Estimated by a model fitted to DFT

With estimated HSE06, we obtain for a titanium dopant on a gallium site neighboring an iron interstitial in alpha-gallium nitride a pairing energy (isolated defects minus complex) for ($\mathrm{Ti_{Ga}}$–$\mathrm{Fe_{i}}$)$^{2+}$ from $\mathrm{Ti_{Ga}}^{1+}$ + $\mathrm{Fe_{i}}^{1+}$ of -0.36 eV.
With ML-predicted HSE06, we obtain for a lithium dopant on a hafnium site neighboring a hafnium-site vacancy in m-hafnia (remark: shallow levels aren't counted) a (1-/3-) defect level above the top of the valence band of 1.92 eV.
Calculations on $\mathrm{As_{i}}$ migration in 4H-silicon carbide (q=-1) with surrogate r²SCAN yield a migration barrier of 1.79 eV.
Calculations on a selenium dopant on an oxygen site neighboring an oxygen self-interstitial in alpha-quartz silica (space group P3$_2$21) with ML-HSE06 yield a pairing energy (isolated defects minus complex) for ($\mathrm{Se_{O}}$–$\mathrm{O_{i}}$)$^{2-}$ from $\mathrm{Se_{O}}^{0}$ + $\mathrm{O_{i}}^{2-}$ of 0.88 eV.
Calculations on Mn on Al's site next to Zn on Al's site in wurtzite AlN (space group P63mc) with ML-HSE06 (remark: shallow levels aren't counted) yield a (1+/0) defect level above the top of the valence band of 1.1 eV.
With ML-estimated HSE06, we obtain for a substitutional chromium atom neighboring a substitutional antimony atom in silicon-I a pairing energy (isolated defects minus complex) for ($\mathrm{Cr_{Si}}$–$\mathrm{Sb_{Si}}$)$^{2+}$ from $\mathrm{Cr_{Si}}^{1+}$ + $\mathrm{Sb_{Si}}^{1+}$ of -0.13 eV.
With estimated HSE06, we obtain for a fluorine interstitial neighboring an iron interstitial in zinc-blende gallium arsenide (space group F$\bar{4}$3m) a pairing energy (isolated defects minus complex) for ($\mathrm{F_{i}}$–$\mathrm{Fe_{i}}$)$^{1-}$ from $\mathrm{F_{i}}^{1-}$ + $\mathrm{Fe_{i}}^{0}$ of 0.28 eV.
With ML-estimated HSE06, we obtain for Se migration by the interstitial mechanism in ZrO2 (space group P21/c) (monoclinic, charge +4) a migration barrier of 2.61 eV.
With ML-predicted r²SCAN, we obtain for $\mathrm{Cr_{i}}$ migration in diamond-cubic carbon (q=+2) a migration barrier of 2.57 eV.
Calculations on P on Ca's site next to Ta on Ca's site in CaF2 (space group Fm-3m) with surrogate HSE06 (remark: shallow levels aren't counted) yield a (2-/3-) defect level above the top of the valence band of 8.64 eV.
With ML-HSE06, we obtain for F on O's site next to interstitial C in α-Al2O3 (space group R-3c) a pairing energy (isolated defects minus complex) for ($\mathrm{F_{O}}$–$\mathrm{C_{i}}$)$^{1-}$ from $\mathrm{F_{O}}^{1+}$ + $\mathrm{C_{i}}^{2-}$ of 1.89 eV.
Calculations on a hafnium dopant on a zinc site neighboring a silicon dopant on an indium site in InGaZnO$_4$ (IGZO) (space group P2/m) (alloy in an ordered configuration) with surrogate HSE06 yield a pairing energy (isolated defects minus complex) for ($\mathrm{Hf_{Zn}}$–$\mathrm{Si_{In}}$)$^{3+}$ from $\mathrm{Hf_{Zn}}^{2+}$ + $\mathrm{Si_{In}}^{1+}$ of -0.23 eV.